Ca3NiPt2In3 in P-62m, #189
functional: ML-r2SCAN
least unscreened plasma energy over polarisations: 3.87 eV

Zr6ZnCu5P5Pt in I4/m, #87
functional: ML-r2SCAN
reflectance (dip in reflectance): 43.8 %

CuSc2Hf2N5 in R-3m, #166
functional: ML-r2SCAN
minimum lattice thermal conductivity: 1.39 W/(m K)

Ti4AlSi7 in Pmm2, #25
functional: ML-r2SCAN
unscreened plasma energy of free electrons: 2.68 eV

YB3O6 in Ibam, #72, N(O) center, defect formation energy minimized over growth conditions
functional: ML-r2SCAN with HSE06 band edges
remark: further charges may be stable
formation energy with Fermi level at valence band top (charge +1): 1.62 eV

VFe2B in Ama2
functional: ML-r2SCAN
lowest plasma frequency: 2.03 eV

Fe2CrCoIr2Ni2 in P-4m2, #115
functional: ML-r2SCAN
spin polarisation at Fermi level: -41 %

Ca5In2As6 in Pbam, #55
functional: ML-r2SCAN+rVV10
vibrational free energy (100 K): 22.6 meV/atom

ScBiOS2 in P4/nmm
functional: ML-r2SCAN shifted to the HSE06 gap with spin–orbit coupling
direct absorption at 589 nm: 50.9 per μm

junction between InAs and AlAsP (68.75% P), (110) orientation, at the in-plane lattice constant of GaAs
functional: ML-HSE06 with spin–orbit coupling
estimated first layer's gap: 0.311 eV

Ba24SiMo7O48 in P1, #1
functional: ML-r2SCAN
lead of parallel spins over the best other order: 0 meV per magnetic atom

V3Pt13 in Amm2, #38
functional: ML-r2SCAN
cohesive energy: 5.86 eV/atom